Machine-learning estimates, not calculations

## monoclinic HfO2 (P21/c), B on Hf's site next to interstitial Ni
ML-predicted HSE06 results
remark: shallow levels aren't counted
(2-/3-) CTL above the VBM: 5.21 eV

## silicon-I, (K_i–N_Si) defect complex
ML-predicted HSE06 results
pairing energy for E_F at the VBM (> 0 is attractive): -0.04 eV

## wurtzite aluminum nitride, (P_Al–Nb_Al) defect complex
surrogate HSE06 results
pairing energy for (Nb_Al-P_Al)²⁻ from Nb_Al⁰ + P_Al²⁻ (> 0 is attractive): 1.48 eV

## theta-alumina, (Zn_Al–Ga_Al) defect complex
ML-HSE06 results
pairing energy for (Ga_Al-Zn_Al)⁺ from Ga_Al⁰ + Zn_Al⁺ (> 0 is attractive): -0.02 eV

## wurtzite gallium nitride, (In_Ga–Hf_Ga) defect complex
estimated HSE06 results
pairing energy for E_F at midgap (> 0 is attractive): 0.02 eV

## 3C-SiC (F-43m), vacancy of Si next to interstitial Mn
ML-predicted HSE06 results
pairing energy for (V_Si-Mn_i)⁻ from V_Si⁻ + Mn_i⁰ (> 0 is attractive): 3.69 eV

## monoclinic zirconia, (Ni_i–Hf_Zr) defect complex
estimated HSE06 results
remark: shallow levels aren't counted
(+/0) CTL above the VBM: 3.19 eV

## zinc-blende indium phosphide (F-43m), (Sn_In–Na_In) defect complex
surrogate HSE06 results
remark: shallow levels aren't counted
(0/-) CTL above the VBM: 0.15 eV

## β-Ga2O3 (C2/m), Sc on Ga's site next to a vacancy of Ga
ML-HSE06 results
pairing energy for (Sc_Ga-V_Ga)⁻ from Sc_Ga⁰ + V_Ga⁻ (> 0 is attractive): 0.07 eV